Estimated by a model fitted to DFT

Formula	System	Theory	Remark	Energy of the +1/0 transition below the conduction band bottom [eV]
wurtzite AlN	first-neighbour pair formed by a single K interstitial and one Zn atom in place of a host Al atom	estimated HSE06	shallow levels aren't counted	5.21